Surrogate-model predictions

Formula	Case	Functional	Result
4H-silicon carbide	Ta hopping between interstitial positions, q=+2	ML-estimated r2SCAN	migration barrier 2.46 eV
baddeleyite-type hafnium oxide	vacancy–Ni complex (Va_Hf–Niᵢ)	ML-predicted HSE06	complex binding energy (Va_Hf⁻² + Niᵢ⁺² → (Va_Hf-Niᵢ)⁰, positive = bound) 4.2 eV